## amorphous Si69Mg31 oxide
ML-r²SCAN results
remark: a learned potential made the glass
predicted band gap E_g including band-tail states: 4.4 eV

## amorphous 32.3Y2O3–21.8Sc2O3–38.7SiO2–7.3Al2O3 (mol%)
ML-HSE results
remark: a learned potential made the glass
predicted band gap E_g including band-tail states: 5.4 eV

## amorphous 53.8SiO2–36.3SrO–9.9Ta2O5 (mol%)
ML-r²SCAN results
remark: a learned potential made the glass
predicted band gap E_g including band-tail states: 4.1 eV

## amorphous 58.6TiO2–27.4La2O3–14SiO2 (mol%)
ML-r²SCAN results
remark: a learned potential made the glass
predicted band gap E_g including band-tail states: 3.4 eV

## a-Ge13Ga4Te83
ML-r2SCAN+D3 results
remark: a learned potential made the glass
predicted band gap excluding tail states: 0.9 eV

## a-Si0.59La0.36Ti0.05O1.56N0.173
ML-HSE results
remark: a learned potential made the glass
predicted band gap E_g including band-tail states: 4.4 eV

## amorphous Ge20Si17Te54Se9
ML-r2SCAN+D3 results
remark: a learned potential made the glass
predicted band gap excluding tail states: 1.2 eV

## a-Si0.55Al0.41Sr0.04O1.212N0.362
ML-HSE results
remark: a learned potential made the glass
predicted band gap E_g including band-tail states: 4.6 eV

## a-Mg0.54Si0.36Ta0.1O1.336N0.116
ML-r²SCAN results
remark: a learned potential made the glass
predicted band gap E_g including band-tail states: 3.7 eV

## a-As40S21Ge5Se34
ML-r2SCAN+D3 results
remark: a learned potential made the glass
predicted band gap excluding tail states: 1.8 eV

## amorphous Si59Sc21Mg20 oxynitride with 23% N
ML-HSE results
remark: a learned potential made the glass
predicted band gap E_g including band-tail states: 4.4 eV

## non-crystalline silicon aluminum yttrium titanium oxynitride (Al/(Si+Al+Y+Ti) = 0.22, Y/(Si+Al+Y+Ti) = 0.16, Ti/(Si+Al+Y+Ti) = 0.06, N/(N+O) = 0.22)
ML-HSE results
remark: a learned potential made the glass
predicted band gap E_g including band-tail states: 3.9 eV